Machine-learning estimates, not calculations

## Sc2S3(001) [Fddd] deposited on KErS2(10-11) [R-3m]
estimated r²SCAN+rVV10 results
work of separation W_sep: 0.59 J/m2